# Neural-network predictions for known or invented materials (not first-principles results)

| Crystal | Method | Remark | Unrelaxed W_ad [J m⁻²] |
|---|---|---|---|
| AuV gate on a-Al2O3 | ML-r2SCAN meta-GGA | a learned potential made the glass | 1.10 |